Output of a DFT surrogate for real and hypothetical materials (not simulated directly):

an ML model of the study of a defect (r2SCAN, against HSE06's band edges, with one trapped carrier's self-interaction removed) gives a lithium-for-zinc substitution in ZnO (P63mc) (remark: further charges may be stable) a defect formation energy E_f (EF at midgap, most favorable chemical potentials) of 0.77 eV. ML-r2SCAN+rVV10 with HSE06 band edges gives Cu(111) on TiO2(110) (brookite structure) an n-type SBH of 0.41 eV. ML-r2SCAN+rVV10 predicts that a bilayer of VCl2 (remark: this method failed a lab check) has an ideal work of separation of 0.203 J m⁻². ML-r2SCAN+rVV10 with HSE06 band edges gives a promethium-for-zinc substitution in Zn3BeTe4 (I-42m) (in the growth that favours it most) (remark: further charges may be stable) a midgap formation energy of 2.40 eV.